formula, symmetry, functional, remark, highest Γ-point phonon frequency [cm-1]
triclinic Ca3ZrSi2O9, "P-1, No. 2", ML-DFT-r2SCAN, without LO-TO splitting, 1035